Estimated by a model fitted to DFT

ML-HSE gives the (Cr_i + Fe_i) complex in HfO2 (Pca2_1, No. 29) (remark: shallow levels aren't counted) a (+1/0) donor level above the valence band of 3.75 eV. surrogate HSE gives the (Y_Zn + Mn_i) complex in ZnO (remark: shallow levels aren't counted) a (+2/+1) double donor level above the valence band of 1.54 eV. ML-predicted HSE gives Fe on Ga's site next to Sc on Ga's site in beta-Ga2O3 (C2/m) (remark: shallow levels aren't counted) a (0/-1) acceptor level above the valence band of 3.74 eV. ML-predicted HSE gives Mg on Si's site next to interstitial O in zinc-blende SiGe (F-43m) (an ordered alloy) (remark: shallow levels aren't counted) a (-1/-2) double acceptor level above the valence band of 0.58 eV.